Q: What does ML-r2SCAN meta-GGA give for Ir<sub>2</sub>NbVY [I-4m2, No. 119]?
A: The density of states at the Fermi level is 0.63 per eV per atom.

Q: What does ML-r2SCAN+rVV10 give for Y<sub>5</sub>SbTe<sub>5</sub> [C2/m, No. 12]?
A: The density of states at the Fermi level is 0.324 per eV per atom.

Task: estimate the ML-r2SCAN meta-GGA result for W<sub>8</sub>Al<sub>3</sub>Ta [Cmmm, No. 65].
Answer: density of states at the Fermi level 0.396 per eV per atom

Task: estimate the ML-r2SCAN+rVV10 result for NiVTe5 [Cmcm].
Answer: density of states at the Fermi level 0.312 per eV per atom

Task: estimate the ML-r2SCAN meta-GGA result for Pd<sub>5</sub>Mo<sub>4</sub>Mn<sub>2</sub>Ti<sub>2</sub>Sc [C2/m, No. 12].
Answer: density of states at the Fermi level 0.61 per eV per atom

Q: What does ML-optB88-vdW give for MoRe7As15Se [Pm]?
A: The density of states at the Fermi level is 0.228 per eV per atom.

Task: estimate the ML-r2SCAN meta-GGA result for Cu<sub>4</sub>Sm<sub>4</sub>As<sub>6</sub>O<sub>3</sub> [Pnma, No. 62].
Answer: density of states at the Fermi level 0.140 per eV per atom

Q: What does ML-r2SCAN meta-GGA give for Zr<sub>8</sub>CN<sub>2</sub> [C2/m, No. 12]?
A: The density of states at the Fermi level is 0.602 per eV per atom.

Task: estimate the ML-r2SCAN+rVV10 result for Ca2Ni [Fd-3m].
Answer: density of states at the Fermi level 0.497 per eV per atom

Q: What does ML-r2SCAN meta-GGA give for V<sub>2</sub>Nb<sub>6</sub>SrCN<sub>11</sub> [P4/nmm, No. 129]?
A: The density of states at the Fermi level is 0.254 per eV per atom.

Q: What does ML-r2SCAN meta-GGA give for MoNi<sub>6</sub>Al<sub>6</sub>Ti<sub>3</sub>Sc<sub>2</sub> [Amm2, No. 38]?
A: The density of states at the Fermi level is 0.557 per eV per atom.

Task: estimate the ML-r2SCAN meta-GGA result for Sr4Zn3In8Ga2C3 [C2/m].
Answer: density of states at the Fermi level 0.280 per eV per atom

Task: estimate the ML-r2SCAN meta-GGA result for Sr3VGa3 [P-1].
Answer: density of states at the Fermi level 0.461 per eV per atom

Task: estimate the ML-r2SCAN meta-GGA result for Sn5Sb2 [Cmcm].
Answer: density of states at the Fermi level 0.359 per eV per atom

Task: estimate the ML-r2SCAN meta-GGA result for Au<sub>10</sub>Zn<sub>10</sub>Y<sub>2</sub>La<sub>3</sub> [I4/mmm, No. 139].
Answer: density of states at the Fermi level 0.507 per eV per atom

Task: estimate the ML-r2SCAN meta-GGA result for SrV6S8 [R-3].
Answer: density of states at the Fermi level 0.402 per eV per atom